## rhenium (0001)/monolayer indium monoselenide junction
ML-r2SCAN+rVV10 results
energy per unit area to separate the interface into unrelaxed slabs: 2.33 J m⁻²

## gold (100)/monolayer platinum disulfide junction
ML-r2SCAN+rVV10 results
energy per unit area to separate the interface into unrelaxed slabs: 0.85 J m⁻²

## lead (111)/monolayer gallium(II) sulfide junction
ML-r2SCAN+rVV10 results
energy per unit area to separate the interface into unrelaxed slabs: 0.30 J m⁻²

## monolayer α-In2Se3 (tetrahedral In down) on PdBi2
ML-r2SCAN+rVV10 results
energy per unit area to separate the interface into unrelaxed slabs: 0.32 J m⁻²

## titanium (0001)/monolayer bismuth oxychloride junction
ML-r2SCAN+rVV10 results
energy per unit area to separate the interface into unrelaxed slabs: 5.40 J m⁻²

## zirconium silicon sulfide/monolayer MoSi2N4 junction
ML-r2SCAN+rVV10 results
energy per unit area to separate the interface into unrelaxed slabs: 0.32 J m⁻²

## molybdenum (110)/monolayer molybdenum diselenide junction
ML-r2SCAN+rVV10 results
energy per unit area to separate the interface into unrelaxed slabs: 1.56 J m⁻²

## monolayer GeS on Pd(100)
ML-r2SCAN+rVV10 results
energy per unit area to separate the interface into unrelaxed slabs: 2.96 J m⁻²

## tantalum disulfide/monolayer tungsten diselenide junction
ML-r2SCAN+rVV10 results
energy per unit area to separate the interface into unrelaxed slabs: 0.35 J m⁻²

## 1T-TaS2/monolayer molybdenum disulfide junction
ML-r2SCAN+rVV10 results
energy per unit area to separate the interface into unrelaxed slabs: 0.31 J m⁻²

## titanium disulfide/monolayer MoSSe (S side down) junction
ML-r2SCAN+rVV10 results
energy per unit area to separate the interface into unrelaxed slabs: 0.29 J m⁻²

## ruthenium aluminide (110)/monolayer gallium selenide junction
ML-r2SCAN+rVV10 results
energy per unit area to separate the interface into unrelaxed slabs: 1.09 J m⁻²

## monolayer h-BN on As(0001)
ML-r2SCAN+rVV10 results
energy per unit area to separate the interface into unrelaxed slabs: 0.24 J m⁻²

## chromium (110)/monolayer tungsten diselenide junction
ML-r2SCAN+rVV10 results
energy per unit area to separate the interface into unrelaxed slabs: 1.42 J m⁻²

## 1T-TaSe2/monolayer bismuth selenide junction
ML-r2SCAN+rVV10 results
energy per unit area to separate the interface into unrelaxed slabs: 0.26 J m⁻²

## nickel ditelluride/monolayer gallium(II) sulfide junction
ML-r2SCAN+rVV10 results
energy per unit area to separate the interface into unrelaxed slabs: 0.24 J m⁻²

## Ta2Se/monolayer MoSSe (S side down) junction
ML-r2SCAN+rVV10 results
energy per unit area to separate the interface into unrelaxed slabs: 0.37 J m⁻²

## palladium (111)/monolayer zirconium nitride chloride junction
ML-r2SCAN+rVV10 results
energy per unit area to separate the interface into unrelaxed slabs: 0.49 J m⁻²

## tantalum diselenide/monolayer tin disulfide junction
ML-r2SCAN+rVV10 results
energy per unit area to separate the interface into unrelaxed slabs: 0.24 J m⁻²

## monolayer MoSi2N4 on TiTe2
ML-r2SCAN+rVV10 results
energy per unit area to separate the interface into unrelaxed slabs: 0.28 J m⁻²

## rhodium (100)/monolayer bismuth oxybromide junction
ML-r2SCAN+rVV10 results
energy per unit area to separate the interface into unrelaxed slabs: 0.76 J m⁻²

## tin (101)/monolayer platinum diselenide junction
ML-r2SCAN+rVV10 results
energy per unit area to separate the interface into unrelaxed slabs: 0.48 J m⁻²

## iron (110)/monolayer germanium monosulfide junction
ML-r2SCAN+rVV10 results
energy per unit area to separate the interface into unrelaxed slabs: 3.27 J m⁻²

## zirconium carbide (100)/monolayer bismuth selenide junction
ML-r2SCAN+rVV10 results
energy per unit area to separate the interface into unrelaxed slabs: 0.57 J m⁻²

## aluminum (100)/monolayer MoSi2N4 junction
ML-r2SCAN+rVV10 results
energy per unit area to separate the interface into unrelaxed slabs: 0.30 J m⁻²

## monolayer SnSe on Nb2CS2
ML-r2SCAN+rVV10 results
energy per unit area to separate the interface into unrelaxed slabs: 0.43 J m⁻²

## graphite/monolayer zirconium trisulfide junction
ML-r2SCAN+rVV10 results
energy per unit area to separate the interface into unrelaxed slabs: 0.32 J m⁻²

## monolayer arsenene on AuAl2(111)
ML-r2SCAN+rVV10 results
energy per unit area to separate the interface into unrelaxed slabs: 0.78 J m⁻²

## monolayer arsenene on Cu(100)
ML-r2SCAN+rVV10 results
energy per unit area to separate the interface into unrelaxed slabs: 1.23 J m⁻²

## aluminum (110)/monolayer α-In2Se3 (tetrahedral indium down) junction
ML-r2SCAN+rVV10 results
energy per unit area to separate the interface into unrelaxed slabs: 0.71 J m⁻²

## vanadium (100)/monolayer tungsten diselenide junction
ML-r2SCAN+rVV10 results
energy per unit area to separate the interface into unrelaxed slabs: 1.81 J m⁻²